Estimated by a model fitted to DFT

According to surrogate HSE06 hybrid DFT, oxygen-vacancy-assisted migration of oxygen-site bromine in monoclinic HfO$_{2}$ (+1 charge state) has a migration barrier of 3.05 eV. At the estimated HSE06 hybrid DFT level, a defect pair of interstitial vanadium and substitutional boron on the zinc site in wurtzite ZnO in #186 (remark: shallow levels aren't counted) shows a transition level below conduction band (+4/+3) of 1.59 eV. At the ML-predicted HSE06 hybrid DFT level, the sodium-carbon pair (Na$_{\mathrm{Si}}$–C$_{\mathrm{O}}$) in alpha-quartz SiO$_{2}$ in #154 (remark: shallow levels aren't counted) shows a transition level above valence band (+2/+1) of 2.5 eV. At the surrogate HSE06 hybrid DFT level, the indium-germanium pair (In$_{\mathrm{Si}}$–Ge$_{\mathrm{Hf}}$) in hafnon (HfSiO$_{4}$) shows a binding energy (positive if they attract) (between neutral defects) of 0.8 eV.